Output of a DFT surrogate (not simulated directly).

crystal, symmetry, functional, remark, top zone-centre optical mode [cm-1]
CuNiF5, C2/c, ML-r2SCAN+U, without LO-TO splitting, 595
orthorhombic F4 H4 Li1 N1 Sr1, Pna2_1, ML-r2SCAN, without LO-TO splitting, 3475
trigonal Cl6 In1 Na1 Th1, P-31c, ML-r2SCAN+rVV10, without LO-TO splitting, 286
rhombohedral La13 O42 Os1 Ti10, R3, ML-r2SCAN+U, without LO-TO splitting, 801
CaBi2F8, C2/m, ML-r2SCAN+rVV10, without LO-TO splitting, 462
trigonal Ga6 O12 Se1 Sr4, P321, ML-r2SCAN+U, without LO-TO splitting, 817
monoclinic Fr4 H12 Mg3 Rb2, Cc, ML-r2SCAN, without LO-TO splitting, 1318
tetragonal Hf2 Ni3 P6 Ti1, P4mm, ML-r2SCAN, without LO-TO splitting, 402
rhombohedral Ba2 Se1 Te1, R-3m, ML-r2SCAN, without LO-TO splitting, 132
Zn4WN4Te, I-4, ML-HSE06, without LO-TO splitting, 895
tetragonal Al1 Cu1 Ga4 Te8, P-42m, ML-r2SCAN+rVV10, without LO-TO splitting, 319
orthorhombic Co4 La1 Ni2 Si10 Ti2, Cmm2, ML-r2SCAN, without LO-TO splitting, 468
triclinic Ba2 O19 Sr2 Ti6 W1, P-1, ML-r2SCAN0, without LO-TO splitting, 919
rhombohedral F6 Mn1 W1, R-3, ML-r2SCAN+U, without LO-TO splitting, 634
monoclinic K5 Pa2 Rb5 S10, C2/m, ML-r2SCAN+rVV10, without LO-TO splitting, 319
MnCoO3, P-31m, ML-r2SCAN+U, without LO-TO splitting, 654
Y10Al12Ni20Sn3, F-43m, ML-r2SCAN, without LO-TO splitting, 356
hexagonal cuprous aluminate, P6_3/mmc, ML-PBE0, without LO-TO splitting, 863
orthorhombic O4 Sb1 Tl1, Cmmm, ML-PBEsol+U, without LO-TO splitting, 723
orthorhombic Hg2 Se1, Cmcm, ML-r2SCAN, without LO-TO splitting, 183
rhombohedral Mo6 S6 Se2 Th1, R-3, ML-r2SCAN, without LO-TO splitting, 426
triclinic Au2 Bi1 Na4 Sb1, P1, ML-r2SCAN+rVV10, without LO-TO splitting, 193
monoclinic Al2 O27 Sr9 V6, P2_1, ML-PBE0, without LO-TO splitting, 982
rhombohedral Ge1 La2 Mg1 O6, R-3, ML-HSE06, without LO-TO splitting, 731
monoclinic In1 O5 Sr1 V1, C2/c, ML-r2SCANh, without LO-TO splitting, 911
Ca5AuGa4, P4/mmm, ML-r2SCAN, without LO-TO splitting, 212
orthorhombic Au1 Bi1 Pb2 S3 Se2, Pmmn, ML-r2SCAN+rVV10, without LO-TO splitting, 307
triclinic Ba1 O8 Ti4, P-1, ML-r2SCAN+U, without LO-TO splitting, 693
FeNbF6, P-1, ML-r2SCAN+U, without LO-TO splitting, 616
monoclinic Cr1 La2 P4 S10, C2/c, ML-r2SCAN+rVV10, without LO-TO splitting, 610
orthorhombic As1 O2 Ti1 Yb1, Cmcm, ML-r2SCAN, without LO-TO splitting, 618
Ir2SeSO2, P4/nbm, ML-r2SCAN, without LO-TO splitting, 634